Working with Ni₄VZn₃? Remember its ML-estimated Youngs modulus is 161 GPa.
Hi all, just a reminder that the ML-estimated Young's modulus of Sc6Ga2CoO8 is 183 GPa.
Bi₂ClFO₂ | ML-estimated Young modulus | 87 GPa